Wherever a method is named below, the value is a machine-learned estimate of what it would give, not a calculation or measurement. Some random noise has been added.

Property: E_bind (energy released on pairing) for neutral pair from neutral constituents; system: a tellurium–calcium defect pair (Te_O–Ca_Zn) in InGaZnO₄ (IGZO) (P2/m, #10, ordered mixed crystal); estimated HSE value: -0.18 eV.
The estimated HSE prediction for the binding energy of the complex (energy released on pairing) for neutral pair from neutral constituents of Br at the O position complexed with interstitial Na in α-quartz germanium oxide is 0.4 eV.
With estimated HSE, the binding energy (positive if they attract) (between neutral defects) for the sodium-gallium pair (Na_Be–Ga_Be) in bromellite (beryllium monoxide) is 7.0 eV.
Estimated Eb (neutral defects, isolated defects minus complex) for a complex of an interstitial C atom and an interstitial Cu atom in bixbyite In2O3 (estimated HSE): 0.4 eV.
We report the estimated HSE association energy for neutral defects (energy released on pairing) for the Mn–Hf complex (Mn_i–Hf_i) in gallium monoarsenide as 1.66 eV.
For a system consisting of the Si–N complex (Si_O–N_i) in cubic In2O3, the estimated HSE pair binding energy (neutral pair from neutral constituents, positive = bound) is about 3.73 eV.
The estimated HSE result for the binding energy of the complex for neutral pair from neutral constituents (positive if bound) of interstitial Au next to interstitial Ta in alpha-quartz GeO2 (P3121) is 0.7 eV.
With estimated HSE, the complex binding energy (isolated defects minus complex) for neutral defects for a Fe(Sc)-As(Sc) pair in cubic scandium oxide is 0.6 eV.
Our estimated HSE estimate of the complex binding energy (neutral pair from neutral constituents, positive means attraction) for a defect pair of vanadium substituting for Si and Re substituting for Zr in tetragonal ZrSiO4 (#141) is 4.11 eV.
We report the estimated HSE binding energy (positive if bound) for neutral pair from neutral constituents for interstitial Fe next to interstitial Pd in tetragonal SrTiO3 (I4/mcm) as 0.9 eV.
For a Te–Ni defect pair (Te(O)–Ni(i)) in rutile titanium(IV) oxide (P42/mnm, tetragonal), the pairing energy (> 0 is attractive) for neutral pair from neutral constituents at the estimated HSE level of theory is -0.3 eV.
Estimated HSE puts the E_bind (energy cost of separating the pair) for neutral defects for an Ag–Se defect pair (Ag_{B}–Se_{N}) in zinc-blende boron nitride at 3.1 eV.
If estimated HSE is used for Si on O's site next to interstitial Li in cubic Sc2O3 (Ia-3), the resulting binding energy (positive if they attract) (between neutral defects) is about 2.6 eV.
Evaluating the binding energy Eb for neutral pair from neutral constituents (positive = bound) for a fluorine–iron defect pair (F_O–Fe_i) in B1 MgO with estimated HSE gives 0.9 eV.
[estimated HSE] The complex binding energy for neutral pair from neutral constituents (positive if bound) for the B–Cl complex (B_{Ce}–Cl_{O}) in ceria (CeO2) (Fm-3m) is 2.55 eV.
Applied to Bi on Ce's site next to interstitial Sc in ceria (CeO2) (Fm-3m), estimated HSE gives the E$_b$ for neutral defects (isolated defects minus complex) as 1.4 eV.
